Predictions of a model fitted to DFT for possibly hypothetical materials.

We ran ML-r²SCAN+rVV10 on Zr0.52Na0.48O0.9N0.25 glass (remark: a learned potential made the glass) and found that its average cation coordination number is 5.5.

We ran ML-r²SCAN+rVV10 on GeO2-HfO2-SnO2 glass (36 mol% HfO2 and 6 mol% SnO2, balance GeO2) (remark: a learned potential made the glass) and found that its average cation coordination number is 5.1.

We ran ML-r²SCAN+rVV10 on Al0.64Si0.25Hf0.11O0.67N0.67 glass (remark: a learned potential made the glass) and found that its average cation coordination number is 4.4.

When Sr0.33Al0.33Si0.21Bi0.13O0.66N0.52 glass is calculated with ML-r²SCAN+rVV10 (remark: a learned potential made the glass), the average cation coordination number is 4.9.

When ZrO2-Nb2O5 glass (molar ratio 71.8:28.2) is calculated with ML-r²SCAN+rVV10 (remark: a learned potential made the glass), the average cation coordination number is 6.2.

We ran ML-r²SCAN+rVV10 on amorphous Zn59W33Ge8 oxide (remark: a learned potential made the glass) and found that its average cation coordination number is 4.6.

We ran ML-r²SCAN+rVV10 on MgO-Bi2O3 glass (molar ratio 74.2:25.8) (remark: a learned potential made the glass) and found that its average cation coordination number is 4.7.

We ran ML-r²SCAN+rVV10 on amorphous Al61Ni39 oxynitride with 87% N (remark: a learned potential made the glass) and found that its average cation coordination number is 4.3.